Machine-learning estimates, not calculations

surrogate r²SCAN+rVV10 gives the TiB2 (10-12) (P6/mmm)/CaAg (010) (Cmcm) interface a work of separation of 2.26 J/m². surrogate r²SCAN+rVV10 predicts that the YSe (100) (Fm-3m)/Rh2P (111) (Fm-3m) interface has a work of separation of 2.09 J/m². surrogate r²SCAN+rVV10 predicts that the MoN (11-20) (P63mc)/Sr2Ge (010) (Pnma) interface (remark: this method failed a lab check: work of separation) has a work of separation of 2.25 J/m². surrogate r²SCAN+rVV10 gives the ThTe (110) (Pm-3m)/HoHg (110) (Pm-3m) interface a work of separation of 2.04 J/m². surrogate r²SCAN+rVV10 gives rock salt-type CaO (001) covered by Re (0001) (remark: this method failed a lab check: a work of adhesion's change between two substrates) a work of separation of 1.07 J/m². surrogate r²SCAN+rVV10 predicts that the Zr3Te (100) (I-4)/PdS2 (001) (Pbca) interface (remark: this method failed a lab check: work of separation) has a work of separation of 3.05 J/m². surrogate r²SCAN+rVV10 predicts that F-43m ZnSe(110) on Pnnm OsSb2(101) has a work of separation of 0.84 J/m². surrogate r²SCAN+rVV10 predicts that the Ni3C (11-23) (R-3c)/TiSi2 (010) (Cmcm) interface has a work of separation of 4.63 J/m². surrogate r²SCAN+rVV10 predicts that the Cu2CdSiS4 (010) (Pmn21)/Cu2MgSiS4 (010) (Pmn21) interface has a work of separation of 0.7 J/m². surrogate r²SCAN+rVV10 predicts that the TaTe2 (20-1) (C2/m)/La2O2Te (101) (I4/mmm) interface (remark: this method failed a lab check: work of separation) has a work of separation of 0.66 J/m². surrogate r²SCAN+rVV10 gives the CdSiAs2 (110) (I-42d)/CaMg2Sb2 (0001) (P-3m1) interface a work of separation of 0.66 J/m². surrogate r²SCAN+rVV10 predicts that B-type pentoxide-type Nb2O5 (111) covered by CuPd (110) (remark: this method failed a lab check: a work of adhesion's change between two substrates) has a work of separation of 1.09 J/m². surrogate r²SCAN+rVV10 predicts that the Pd20Te7 (01-12) (R-3)/Rh (110) (Fm-3m) interface has a work of separation of 3.3 J/m². surrogate r²SCAN+rVV10 gives the Cd (10-10) (P63/mmc)/Tl (10-10) (P63/mmc) interface a work of separation of 0.96 J/m². surrogate r²SCAN+rVV10 predicts that the Ti3AlN (110) (Pm-3m)/V3B2 (201) (P4/mbm) interface has a work of separation of 4.84 J/m². surrogate r²SCAN+rVV10 predicts that the TaSe3 (10-2) (P21/m)/Mo3Si (100) (Pm-3n) interface has a work of separation of 2.17 J/m².